{"compound": "TlNbCl6 (thallium niobium chloride)", "space_group": "C2/c, #15", "method": "ML-r2SCAN+rVV10", "Young's modulus [GPa]": 21}
{"compound": "intermetallic CsNaAgBi", "space_group": "P-3m1, #164", "method": "ML-r2SCAN+rVV10", "Young's modulus [GPa]": 23}
{"compound": "intermetallic Cr2Co3Zn", "space_group": "P4/mmm, #123", "method": "ML-DFT-r2SCAN", "Young's modulus [GPa]": 237}
{"compound": "In4Ga4Se11 (indium gallium selenide)", "space_group": "Cm, #8", "method": "ML-DFT-r2SCAN", "Young's modulus [GPa]": 41}
{"compound": "ordered Mg0.5Cd0.5Se0.75S0.25", "space_group": "I4/mmm, #139", "method": "ML-DFT-r2SCAN", "Young's modulus [GPa]": 97}
{"compound": "TiPd2Al3", "space_group": "P4/mmm", "method": "ML-DFT-r2SCAN", "Young's modulus [GPa]": 169}
{"compound": "Ag6Ge2Pt3Se6S6", "space_group": "P1, #1", "method": "ML-r2SCAN+rVV10", "Young's modulus [GPa]": 46}
{"compound": "CrZrSe2 (chromium zirconium selenide)", "space_group": "P2/m, #10", "method": "ML-DFT-r2SCAN", "Young's modulus [GPa]": 100}
{"compound": "GaMo6N4 (gallium molybdenum nitride)", "space_group": "Cmcm, #63", "method": "ML-DFT-r2SCAN", "Young's modulus [GPa]": 352}
{"compound": "ordered ZnTe0.2Se0.8", "space_group": "Imm2, #44", "method": "ML-r2SCAN+rVV10", "Young's modulus [GPa]": 74}
{"compound": "Pt2InCrMgLa6", "space_group": "F-43m, #216", "method": "ML-DFT-PBEsol", "Young's modulus [GPa]": 47}
{"compound": "intermetallic Bi3CrMn2", "space_group": "P4/mmm, #123", "method": "ML-DFT-r2SCAN", "Young's modulus [GPa]": 51}